Surrogate-model predictions for possibly hypothetical materials.

Li2AgPaO4 (I-42m) was studied in ML-r2SCAN (remark: without LO-TO splitting), where its highest optical phonon frequency at Γ equals 639 cm-1.

ML PtS2 in contact with Ti(10-11) was studied in ML-r²SCAN+rVV10, where its Wad (unrelaxed) equals 6.59 J m-2.

Within ML-r²SCAN+rVV10, Pnma BiF3(010) on R3c Ag3AsS3(11-20) (remark: this method failed a lab check) is found to have a W_sep of 0.41 J m-2.

Within ML-PBEsol, hexagonal Re3TaN6 (P6_3/mcm) is found to have a modulus of rigidity of 163 GPa.

The (001) surface of Mg4Cd8TeSe8S3 (P1) (from the bulk band edges) was studied in ML-r²SCAN+rVV10, where its ionization potential (IP) equals 6.21 eV.

Within ML-r2SCAN, rhombohedral SrIn2Ge6Ca2 (R-3m) is found to have a bulk modulus K of 50.6 GPa.

hexagonal ZrTe(11-20) on top of rhombohedral CdCN2(01-12) was studied in ML-r²SCAN+rVV10 (remark: this method failed a lab check), where its W_sep equals 1.23 J m-2.

Within ML-r²SCAN+rVV10, a monoclinic PSb15Cl48(010) slab (Cm) is found to have a surface energy σ of 0.15 J m-2.

Interstitial H in Ba2V2O7 (P21/c) was studied in ML-DD-RSH-CAM (remark: further charges may be stable), where its trap level Et − Ev (1+/0) equals 3.45 eV.

Within ML-r2SCAN, FeCo4Ni3 (P-6m2) is found to have a bulk modulus K of 211 GPa.

a monoclinic Nb35CaN18(110) slab (Cm) was studied in ML-r2SCAN, where its surface energy σ equals 2.65 J m-2.

A dilute P dopant in cubic chromium (Im-3m) was studied in ML-r2SCAN, where its solution energy E_sol (elemental solute reference) equals -0.10 eV.

rhombohedral Co3O7P (R3m) was studied in ML-r²SCAN+U, where its me* equals 17.3 m_e.

amorphous Ga66Ti19Zr15 oxide was studied in ML-r²SCAN+rVV10 (remark: a learned potential made the glass), where its Young's modulus of elasticity equals 116 GPa.

Within ML-r²SCAN+rVV10, a neutral N vacancy in Mg2PaN3 (C2/m) (N-rich) is found to have a formation energy of 4.08 eV.

Within ML-r²SCAN+rVV10 with HSE06 band edges, BeAl2O4(101) with a Cd(0001) overlayer is found to have a ΦBn of 4.30 eV.